Surrogate-model predictions

A defect pair of an aluminum substitutional on hafnium and interstitial vanadium in monoclinic HfO₂ (P2₁/c, no. 14) was studied in ML-predicted HSE06 hybrid DFT, where its pair binding energy for neutral defects (energy cost of separating the pair) equals 4.22 eV.